According to ML-r²SCAN with HSE06 band edges, antisite magnesium on the sulfur sublattice (Mg_{S}) in Ca₄MgS₅ (space group #87) (Δμ at the growth limit of lowest defect ΔHf) (remark: further charges may be stable) has a defect formation energy E^f for a mid-gap Fermi level of 1.44 eV.
According to ML-r²SCAN with HSE06's shift, amorphous Sb₃₀Se₄₂Te₂₈ (remark: a learned potential made the glass; this method failed a lab check) has a predicted optical band gap Eg from the Tauc plot of 0.88 eV.
According to ML-r²SCAN, the amorphous ZrO₂/crystalline Ti₃Ir interface, with 7 interfacial O atoms per nm² (remark: a learned potential made the glass) has a W_sep (unrelaxed) of 4.23 J/m².
According to ML-HSE06, a substitutional fluorine impurity at the oxygen site (F_{O}) in ordered Ge₀.₅Si₀.₅O₂ (space group #152) (remark: further charges may be stable) has a trap level Et − Ev (+/0) of 4.40 eV.